Crystal; Space group; Case; Functional; Remark; Result
Cu (copper); -; Mo at infinite dilution; ML-r2SCAN meta-GGA; -; heat of solution with respect to the pure elemental solute 2.04 eV
CoPa2S6; No. 14; (100) facet; ML-r2SCAN meta-GGA; -; γ_surf 0.51 J m-2
InSnSe3; No. 162; (0001) facet; ML-r2SCAN+rVV10; -; E_vac − E_VBM 6.01 eV
Al0.875Ga0.125As0.625P0.375/InP, (001) orientation, at the in-plane lattice constant of InP; -; -; ML-HSE06 + spin-orbit coupling; this method failed a lab check; ΔEc (InP relative to Al0.875Ga0.125As0.625P0.375) -0.19 eV
MgS (magnesium monosulfide); No. 62; (100) facet; ML-r2SCAN+D4; -; E_vac − E_VBM 6.20 eV
Fm-3m Au (111)/R-3m RbPrSe2 (0001); -; -; ML-r2SCAN+rVV10 with HSE06 band edges; "this method failed a lab check; 4f levels left out"; Schottky barrier Φn 2.49 eV
TiVRe2; No. 225; -; ML-DFT (PBEsol); -; electrical resistivity at 300 K 5.9 μΩ cm
TiZnSn2Rh12; No. 63; -; ML-r2SCAN meta-GGA; -; predicted bandgap 0.00 eV
OF (oxygen monofluoride); No. 1; -; ML-r2SCAN+rVV10; -; shear modulus of elasticity 4.33 GPa
melt-quenched amorphous As17Ge14La50Sb19; -; -; ML-r2SCAN+rVV10; a learned potential made the glass; Young's modulus of elasticity 49.0 GPa
LiTi3Te6; No. 12; (10-2) facet; ML-r2SCAN meta-GGA; -; γ_surf 0.21 J m-2
SrY2Si3O10; No. 2; Cl at the O position (Cl_O), growth conditions giving the lowest defect formation energy; ML-r2SCAN with HSE06 band edges; further charges may be stable; defect formation energy with EF halfway between the VBM and CBM 1.41 eV
stack with a mixed oxide of niobium (50%) and tantalum (50%) between amorphous SiO2 and amorphous HfO2; -; -; ML-r2SCAN meta-GGA; "a learned potential made the glass; this method failed a lab check; the HfO2 is largely crystalline"; ΔVth -0.224 V
Nd2MoC2; No. 136; (10-2) facet; ML-r2SCAN meta-GGA; -; work function φ 2.82 eV
NAl; No. 187; (10-10) facet; ML-r2SCAN meta-GGA; -; r2SCAN Ead(NH3) -1.46 eV
melt-quenched amorphous HfMgOxNy (Hf:Mg = 87:13, O:N = 85:15); -; -; ML-r2SCAN+rVV10; a learned potential made the glass; density ρ 9.16 g/cm^3
AuThCuP2S5; No. 2; -; ML-r2SCANh; -; static k value 10.3
Ba6LiSn2BiTe7; No. 156; (01-11) facet; ML-r2SCAN+rVV10; -; E_vac − E_VBM 3.93 eV
melt-quenched amorphous Hf0.6Ti0.23Nb0.09Al0.08O2.005; -; -; ML-r2SCAN meta-GGA; a learned potential made the glass; static dielectric constant 20.5
Y3Si5/3C-SiC (001) stack; -; -; ML-r2SCAN meta-GGA; -; interface energy per unit area 1.87 J m-2
Cs2Mg2BiSb; No. 99; -; ML-r2SCAN+rVV10; -; K0 20.4 GPa
Co2MnP3; No. 119; (103) facet; ML-RPBE; -; E_ads of OH (RPBE) -0.20 eV
Co21Si3B8; No. 227; cobalt–silicon anti-site defect pair, charge: 0; ML-r2SCAN meta-GGA; -; energy cost of swapping two nearby atoms 1.04 eV
Ga0.125Al0.875Sb/Ga0.9375Al0.0625Sb, (001) orientation, at the in-plane lattice constant of In0.125Al0.875Sb; -; -; ML-HSE06 + spin-orbit coupling; this method failed a lab check; ΔEv (Al0.875Ga0.125Sb relative to Al0.0625Ga0.9375Sb) -0.42 eV